Surrogate-model predictions for real and hypothetical materials.

When melt-quenched amorphous Y0.67Ti0.33O1.665 is calculated with ML-r2SCAN (remark: a learned potential made the glass), the static relative permittivity is 21.0.
We ran ML-r2SCAN on amorphous As33Si23S44 (remark: a learned potential made the glass) and found that its static relative permittivity is 7.01.
When melt-quenched amorphous P0.85Si0.08La0.07O2.39 is calculated with ML-r2SCAN (remark: a learned potential made the glass), the static relative permittivity is 5.65.
When melt-quenched amorphous Nb0.39La0.34Al0.27O1.89 is calculated with ML-r2SCAN (remark: a learned potential made the glass), the static relative permittivity is 19.4.
We ran ML-r2SCAN on melt-quenched amorphous Bi0.65Ta0.18Zr0.1Al0.07O1.73 (remark: a learned potential made the glass) and found that its static relative permittivity is 25.5.
When melt-quenched amorphous Hf0.91Li0.05Ta0.04O1.945 is calculated with ML-r2SCAN (remark: a learned potential made the glass), the static relative permittivity is 19.2.
When melt-quenched amorphous In0.49Ti0.37Ge0.14O1.755 is calculated with ML-r2SCAN (remark: a learned potential made the glass), the static relative permittivity is 18.2.
When amorphous Si83Al17 oxynitride with 65% N is calculated with ML-r2SCAN (remark: a learned potential made the glass), the static relative permittivity is 7.6.
We ran ML-r2SCAN on amorphous Ge27Si33Se18Nb22 (remark: a learned potential made the glass) and found that its static relative permittivity is 18.3.
When melt-quenched amorphous Zr0.52Al0.44Y0.04O1.76 is calculated with ML-r2SCAN (remark: a learned potential made the glass), the static relative permittivity is 17.0.
When amorphous Ni81K15B4 oxynitride with 46% N is calculated with ML-r2SCAN (remark: a learned potential made the glass), the static relative permittivity is 12.5.
When amorphous Hf93B7 oxynitride with 7% N is calculated with ML-r2SCAN (remark: a learned potential made the glass), the static relative permittivity is 19.1.